Output of a DFT surrogate for materials that may not exist (not calculations):

orthorhombic Ir2Sc3Si4 (Pnma); ML-r2SCAN meta-GGA; Im ε_inter at ħω = 1.5 eV: 18.7
tetragonal TaZr4C4 (I4/m); ML-r2SCAN meta-GGA; Im ε_inter at ħω = 1.5 eV: 17.7